Machine-learning estimates

According to ML-r2SCAN+rVV10, P63/mmc Tb(0001) on R-3m CuGaO2(01-12) (remark: this method failed a lab check) has a work of separation of 2.79 J/m².
According to ML-r2SCAN+rVV10, P-3m1 SrMg2As2(0001) on P42/mnm CrO2(101) (remark: this method failed a lab check) has a work of separation of 1.70 J/m².
At the ML-r2SCAN+rVV10 level, AuSn₄(110) on a CuRhO₂(101̄4) substrate (remark: this method failed a lab check) shows a work of separation of 1.84 J/m².
At the ML-r2SCAN+rVV10 level, BaHCl(001) on a CdZnTe₂(100) [zincblende (110)] substrate, lattice match 3 (remark: this method failed a lab check) shows a work of separation of 0.22 J/m².
At the ML-r2SCAN+rVV10 level, hexagonal Co(101̄1) on a cubic BN(110) substrate (remark: this method failed a lab check) shows a work of separation of 2.16 J/m².
At the ML-r2SCAN+rVV10 level, Co₂Si(100) on a tetragonal BaTiO₃(110) substrate (remark: this method failed a lab check) shows a work of separation of 1.84 J/m².
At the ML-r2SCAN+rVV10 level, TiCoSb(100) on a BaSnO₃(100) substrate (remark: this method failed a lab check) shows a work of separation of 2.25 J/m².
At the ML-r2SCAN+rVV10 level, Pt₂Si(100) on a MoSe₂(0001) substrate (remark: this method failed a lab check) shows a work of separation of 0.72 J/m².
At the ML-r2SCAN+rVV10 level, RbAu(110) on a SrWO₄(001) substrate (remark: this method failed a lab check) shows a work of separation of 0.50 J/m².
At the ML-r2SCAN+rVV10 level, NaBr(100) on a SrMg₂N₂(0001) substrate (remark: this method failed a lab check) shows a work of separation of 0.32 J/m².
At the ML-r2SCAN+rVV10 level, Ti₃AlC(110) on a cubic TaN(100) substrate (remark: this method failed a lab check) shows a work of separation of 3.79 J/m².
At the ML-r2SCAN+rVV10 level, Sr(0001) on a SrMg₂N₂(101̄1) substrate (remark: this method failed a lab check) shows a work of separation of 0.62 J/m².
According to ML-r2SCAN+rVV10, Ta(110) on a ThO₂(111) substrate, lattice match 2 (remark: this method failed a lab check) has a work of separation of 1.61 J/m².
At the ML-r2SCAN+rVV10 level, TiW(111) [bcc (111)] on a TaGe₂(0001) substrate (remark: this method failed a lab check) shows a work of separation of 4.55 J/m².
According to ML-r2SCAN+rVV10, Pm-3m FeRh(100) on P3221 SiO2(01-11) (remark: this method failed a lab check) has a work of separation of 1.84 J/m².
At the ML-r2SCAN+rVV10 level, Au(111) on a Nb₅Te₄(110) substrate (remark: this method failed a lab check) shows a work of separation of 1.17 J/m².